Machine-learning estimates, not calculations

cubic Ni3Ge (110) on top of α-GaF3 (01-12); ML-r2SCAN+rVV10 (remark: this method failed a lab check: work of separation); work of separation 0.91 J/m²
face-centered cubic Pd (100) on top of orthorhombic SrHfO3 (010); ML-r2SCAN+rVV10 (remark: this method failed a lab check: work of separation); work of separation 1.5 J/m²
α-Al (111) on top of cubic perovskite KMgH3 (100); ML-r2SCAN+rVV10 (remark: this method failed a lab check: work of separation); work of separation 0.44 J/m²
trigonal SrMg2Bi2 (0001) on top of rhombohedral Sr3P2O8 (0001); ML-r2SCAN+rVV10; work of separation 0.71 J/m²
hexagonal NbSi2 (10-10) on top of rhombohedral Ti5Al2C3 (0001); ML-r2SCAN+rVV10; work of separation 4.01 J/m²
I4/mmm Pt2Si(101) on C2/m Gd3BiO3(20-1); ML-r2SCAN+rVV10 (remark: this method failed a lab check: work of separation); work of separation 2.44 J/m²
Fm-3m Al(110) on I41/a CaWO4(101); ML-r2SCAN+rVV10 (remark: this method failed a lab check: work of separation); work of separation 0.64 J/m²
tetragonal ZrSiS (001) on top of cubic Ta3Al2C (100); ML-r2SCAN+rVV10; work of separation 1.83 J/m²
orthorhombic Cu2GeTe3 (010) on top of cubic VN (100); ML-r2SCAN+rVV10; work of separation 0.66 J/m²
monoclinic HfSe3 (001) on top of InSe (0001) (P-6m2); ML-r2SCAN+rVV10; work of separation 0.24 J/m²
cubic AcH2 (111) on top of hexagonal WS2 (0001); ML-r2SCAN+rVV10 (remark: this method failed a lab check: work of separation); work of separation 0.84 J/m²
rhombohedral RbErO2 (0001) on top of cubic CaO (100); ML-r2SCAN+rVV10; work of separation 0.17 J/m²
Ce(001) on CaO(110) (rock salt structure); ML-r2SCAN+rVV10 (remark: this method failed a lab check: a work of adhesion's change between two substrates); work of separation 1.67 J/m²
Pnnm CaBr2(110) on R-3 Y6WO12(10-11); ML-r2SCAN+rVV10; work of separation 1.02 J/m²
P-3m1 HfTe2(0001) on P63/mcm Sc5Si3(0001); ML-r2SCAN+rVV10; work of separation 1.46 J/m²
tetragonal Nb4N5 (001) on top of rhombohedral B (01-12); ML-r2SCAN+rVV10 (remark: this method failed a lab check: work of separation); work of separation 2.64 J/m²
hexagonal VP (10-10) on top of orthorhombic V3B4 (110); ML-r2SCAN+rVV10; work of separation 3 J/m²
Cmce LaOS(110) on P63/mmc InSe(0001); ML-r2SCAN+rVV10; work of separation 0.38 J/m²
P63/mmc Hf(0001) on Cmce Ga(111); ML-r2SCAN+rVV10; work of separation 3.3 J/m²
hexagonal NbSe2 (0001) on top of tetragonal NbP (101); ML-r2SCAN+rVV10; work of separation 1.14 J/m²
MoN-ended MoN (11−20) covered by CuPd (110); ML-r2SCAN+rVV10 (remark: this method has passed no lab check, and failed one on pairs that react); work of separation 3.24 J/m²
C2/m Ni3Sn4(100) on Cmcm YGe3(001); ML-r2SCAN+rVV10; work of separation 2.4 J/m²
Pm-3m NbO(100) on I4/mmm Pt2Si(100); ML-r2SCAN+rVV10; work of separation 3.67 J/m²
hexagonal BaAgP (10-10) on top of rhombohedral Ca2PI (10-14); ML-r2SCAN+rVV10; work of separation 0.93 J/m²
P42/mnm SnO2(110) on Cmcm SnSe(010); ML-r2SCAN+rVV10; work of separation 0.8 J/m²
rhombohedral RbSmSe2 (10-14) on top of trigonal SrMg2Sb2 (0001); ML-r2SCAN+rVV10; work of separation 0.66 J/m²
Im-3m Nb(110) on P63/mmc Mg(0001); ML-r2SCAN+rVV10; work of separation 2.57 J/m²
Ca-ended CaSnO3 (010) covered by CuZn (110); ML-r2SCAN+rVV10 (remark: this method failed a lab check: a work of adhesion's change between two substrates); work of separation 0.96 J/m²
rhombohedral Sb (0001) on top of tetragonal NbP (103); ML-r2SCAN+rVV10; work of separation 0.87 J/m²
fluorite-type PtIn2 (110) on top of hexagonal Co (0001); ML-r2SCAN+rVV10; work of separation 2.7 J/m²
cubic SrO (100) on top of rhombohedral KLaO2 (10-14); ML-r2SCAN+rVV10; work of separation 1.38 J/m²
KBr (110) covered by Nb (110); ML-r2SCAN+rVV10 (remark: this method failed a lab check: a work of adhesion's change between two substrates); work of separation 0.52 J/m²